Surrogate-model predictions

When N at the O position paired with a vacant O site in monoclinic HfO2 (space group No. 14) is calculated with surrogate hybrid DFT (HSE06), the E_bind for Fermi level at the host's own trapped hole's level (positive = bound) is -1.52 eV.
We ran ML-hybrid DFT (HSE06) on Se at the O position paired with Y at the In position in cubic In2O3 and found that its E_bind for neutral defects (positive = bound) is -0.17 eV.
When Cd at the Si position paired with Na at the Si position in α-quartz O2Si is calculated with surrogate hybrid DFT (HSE06), the E_bind for Cd_{Si}′′ + Na_{Si}′′′ -> (Cd_{Si}-Na_{Si})′′′′′ (positive = bound) is -2.57 eV.
We ran ML-estimated hybrid DFT (HSE06) on a substitutional Hf atom paired with a substitutional In atom in diamond-cubic Ge and found that its E_bind for Hf_{Ge}^× + In_{Ge}′ + h⁺ -> (Hf_{Ge}-In_{Ge})^× (positive = bound) is 0.1 eV.
We ran ML-predicted hybrid DFT (HSE06) on Fe at the Ga position paired with Ti at the Ga position in wurtzite GaN and found that its E_bind for Fe_{Ga}^× + Ti_{Ga}^• -> (Fe_{Ga}-Ti_{Ga})^• (positive = bound) is 0.07 eV.
We ran estimated hybrid DFT (HSE06) on B on Si's site next to Sc on Si's site in beta-Si3N4 (space group P63/m) (remark: shallow levels aren't counted) and found that its acceptor ionization energy (0/-) is 0.95 eV.
When Cl at the O position paired with a native O interstitial in corundum (Al2O3) is calculated with ML-predicted hybrid DFT (HSE06) (remark: shallow levels aren't counted), the (2+/+) double donor level below the conduction band is 7.35 eV.
We ran surrogate hybrid DFT (HSE06) on Mg at the Si position paired with Te at the Si position in 4H-CSi (space group No. 186) and found that its E_bind for Mg_{Si}′′ + Te_{Si}^•• -> (Mg_{Si}-Te_{Si})^× (positive = bound) is 1.83 eV.
When a substitutional W atom paired with a H interstitial defect in diamond (C) is calculated with estimated hybrid DFT (HSE06), the E_bind for E_F = E_v + E_g/2 (positive = bound) is 3.14 eV.
When In migration by the interstitial mechanism in ZnO (space group P63mc) (wurtzite, charge +1) is calculated with ML-DFT (r2SCAN), the migration barrier is 0.92 eV.
When B at the Sn position paired with Mo at the Sn position in rutile O2Sn is calculated with ML-predicted hybrid DFT (HSE06) (remark: shallow levels aren't counted), the (+/0) donor level above the valence band is 2.54 eV.
We ran estimated hybrid DFT (HSE06) on a substitutional B atom paired with a substitutional S atom in Si-I (remark: shallow levels aren't counted) and found that its (+/0) donor level above the valence band is 0.84 eV.
We ran estimated hybrid DFT (HSE06) on Cu at the Zr position paired with Ga at the Hf position in HfO4Zr (space group No. 7) (ordered arrangement of the alloy atoms) and found that its E_bind for Cu_{Zr}′′ + Ga_{Hf}′ -> (Cu_{Zr}-Ga_{Hf})′′′ (positive = bound) is 0.07 eV.
We ran surrogate hybrid DFT (HSE06) on Nb on Zr's site next to P on Zr's site in monoclinic ZrO2 (space group P21/c) and found that its E_bind for Nb_{Zr}^× + P_{Zr}′ -> (Nb_{Zr}-P_{Zr})′ (positive = bound) is 0.19 eV.
We ran estimated hybrid DFT (HSE06) on a C interstitial defect paired with a F interstitial defect in ZB AsGa (remark: shallow levels aren't counted) and found that its (0/-) acceptor level below the conduction band is 0.72 eV.
We ran surrogate hybrid DFT (HSE06) on Na at the B position paired with O at the N position in BN (space group No. 216) and found that its E_bind for Na_{B}′′ + O_{N}^• -> (Na_{B}-O_{N})′ (positive = bound) is 3.43 eV.